# Approximate values from a learned model for materials that may not exist (not calculations)

Nb14VPd9Se46 (Cmc21)
functional: ML-r2SCAN
formation energy: -0.77 eV/atom